# Approximate values from a learned model (not calculations)

When Al2Mg4O10(O2) (space group P-1) is calculated with ML-r2SCAN with spin–orbit coupling, the electronic band gap at the r2SCAN+SOC level is 3.3 eV.